Estimated by a model fitted to DFT

| crystal | space group | case | method | remark | result |
|---|---|---|---|---|---|
| 4H-SiC | - | Si–W defect pair (Si_C–W_Si) | ML-HSE06 | shallow levels aren't counted | transition level above valence band (0/-1) 2.96 eV |
| m-HfO₂ | - | La–vacancy defect pair (La_Hf–V_Hf) | surrogate HSE06 | shallow levels aren't counted | transition level above valence band (-1/-3) 2.14 eV |
| indium phosphide (InP) | - | F–Ga defect pair (F_P–Ga_In) | surrogate HSE06 | shallow levels aren't counted | transition level above valence band (+2/0) 0.91 eV |
| alpha-quartz SiO₂ | - | S–Te defect pair (S_O–Te_O) | surrogate HSE06 | shallow levels aren't counted | transition level above valence band (0/-1) 7.2 eV |
| rutile TiO₂ | - | In–Si defect pair (In_Ti–Si_Ti) | ML-HSE06 | shallow levels aren't counted | transition level above valence band (0/-1) 0.45 eV |
| zinc selenide (ZnSe) | - | Ta–vacancy defect pair (Ta_Zn–V_Se) | estimated HSE06 | shallow levels aren't counted | transition level above valence band (+3/+1) 0.86 eV |
| tungstenite (WS₂) | P6₃/mmc | Si–C defect pair (Si_W–Cᵢ) | surrogate HSE06 | shallow levels aren't counted | transition level above valence band (0/-1) 1.45 eV |
| α-Al₂O₃ | R3̄c | Sn–Cu defect pair (Sn_Al–Cuᵢ) | estimated HSE06 | shallow levels aren't counted | transition level above valence band (+4/+3) 0.29 eV |